amorphous Zr₀.₄₉Ti₀.₃₆La₀.₁₅O₁.₉₂₅ / ML-r2SCAN meta-GGA (remark: a learned potential made the glass) / static dielectric constant 25.3
Sr2SnSe3 (C2/c), (20-3) surface, from the bulk band edges / ML-HSE06 hybrid DFT / ionization potential (IP) 4.49 eV
SrTeS3 (Pnma), (111) surface, from the bulk band edges / ML-HSE06 hybrid DFT / ionization potential (IP) 5.61 eV
Fm3̄m Cu(100)/P3̄m1 Mg₃Nb₆O₁₁(112̄0) / ML-r2SCAN+rVV10 (remark: this method failed a lab check) / interface separation energy 1.79 J/m2
W (Pm-3n), dilute I solute / ML-r2SCAN meta-GGA / solution energy relative to the elemental solute 4.20 eV
amorphous La₀.₅₂Sr₀.₄₈O₁.₂₆ / ML-r2SCAN with HSE06's shift (remark: a learned potential made the glass; this method failed a lab check) / predicted Tauc gap 4.32 eV
ScAg on Ge(111) / ML-r2SCAN with HSE06 band edges (remark: this method failed a lab check) / ΦBn 0.31 eV
tetragonal LiHgPS₄ (I4̄) / ML-r2SCAN meta-GGA / E_f -0.57 eV per atom
P6₃/mmc ZrNi₃(101̄1)/I4₁/amd TiO₂(112) / ML-r2SCAN+rVV10 (remark: this method failed a lab check) / interface separation energy 2.10 J/m2
rhombohedral Sb (antimony) (R3̄m), dilute solid solution of lanthanum / ML-r2SCAN+rVV10 / solution energy relative to the elemental solute -1.26 eV
triclinic RhSi₄As₄ (P1) / ML-r2SCAN meta-GGA / bulk modulus B0 93 GPa
monoclinic CaSnBr₄ (C2/m), (100) face / ML-r2SCAN meta-GGA / γ_surf 0.04 J/m2
tetragonal Ca₆Sc₆Mn₂CdO₂₀ (P4/mmm) / ML-r2SCAN+U / mh 2.46 mₑ
amorphous Fe₀.₆Co₀.₂₂Zr₀.₀₄B₀.₁₄ / ML-r2SCAN meta-GGA (remark: a learned potential made the glass; the modulus is about 15% above a fully relaxed glass's) / Young's modulus of elasticity 159 GPa
orthorhombic Y₆Mg₅Zn (Cmmm) / ML-r2SCAN meta-GGA / E_f -0.14 eV per atom
amorphous Mg₀.₂₈As₀.₁₉Se₀.₄₄S₀.₀₉ / ML-r2SCAN+rVV10 (remark: a learned potential made the glass) / Young's modulus of elasticity 32.6 GPa
orthorhombic RbNpSbO₆ (Imma) / ML-r2SCAN meta-GGA / E_f -2.33 eV per atom
SnS (P32), at 300 K / ML-r2SCAN+rVV10 / isotopically pure lattice thermal conductivity 1.42 W m⁻¹ K⁻¹
monoclinic GaVS₄ (C2/c) / ML-HSE06 hybrid DFT / predicted energy gap 1.53 eV
α-In₂Se₃ monolayer (tetrahedral In down)/VTe₂ interface / ML-r2SCAN+rVV10 / work per unit area to rigidly separate the interface 0.24 J/m2
orthorhombic Ba₄Y₅Tm₅Sb₈S₈ (Immm) / ML-r2SCAN meta-GGA (remark: 4f levels left out) / predicted energy gap 0.00 eV
triclinic Ca₂Pd₂As (P1), neutral v_Ca, Ca-rich limit / ML-DFT-LDA / ΔEf 2.84 eV
monoclinic PH₂₄C₁₇N₆O₆ (P2₁/c) / ML-r2SCAN+rVV10 / bulk modulus B0 16.9 GPa
Ba6IrIn2 (P21/c) / ML-r2SCAN meta-GGA / bulk resistivity at room temperature 222 uOhm cm